Estimated by a model fitted to DFT

With ML-predicted r2SCAN+rVV10, we obtain for P4/mmm BaNb4O6(100) on P4/nmm BiOI(001) (remark: this method failed a lab check: work of separation) a work of separation W_sep of 0.8 J/m². With ML-predicted r2SCAN+rVV10, we obtain for the V8N(100)/TiIr3(100) interface a work of separation W_sep of 6.47 J/m². With ML-predicted r2SCAN+rVV10, we obtain for the IrGe(101)/MgGeAs2(110) interface (remark: this method failed a lab check: work of separation) a work of separation W_sep of 1.88 J/m². Calculations on the Ni3C(10-14)/Nb4AlC3(0001) interface with ML-predicted r2SCAN+rVV10 yield a work of separation W_sep of 4.69 J/m². Calculations on a film of Ag(001) on B-terminated TiB2(0001) with ML-predicted r2SCAN+rVV10 (remark: this method has passed no lab check, and failed one on pairs that react) yield a work of separation W_sep of 2.82 J/m². With ML-predicted r2SCAN+rVV10, we obtain for the RbSmS2(0001)/CaMg2Sb2(10-11) interface a work of separation W_sep of 0.25 J/m². With ML-predicted r2SCAN+rVV10, we obtain for Os(0001) on InTaO4(010) (wolframite structure) (remark: this method failed a lab check: a work of adhesion's change between two substrates) a work of separation W_sep of 1.86 J/m². Calculations on the Fe4N(100)/PdAs2(100) interface with ML-predicted r2SCAN+rVV10 yield a work of separation W_sep of 3.14 J/m². With ML-predicted r2SCAN+rVV10, we obtain for the MnPt(001)/orthorhombic CaSnO3(010) interface (remark: this method failed a lab check: work of separation) a work of separation W_sep of 2.46 J/m². With ML-predicted r2SCAN+rVV10, we obtain for the SrSi6N8(100)/Ba3In2O6(001) interface a work of separation W_sep of 1.44 J/m². With ML-predicted r2SCAN+rVV10, we obtain for Im-3m Nb(100) on I4/m Ti5Se4(110) a work of separation W_sep of 2.37 J/m². Calculations on the WN(10-10)/RuB2(110) interface with ML-predicted r2SCAN+rVV10 yield a work of separation W_sep of 2.2 J/m².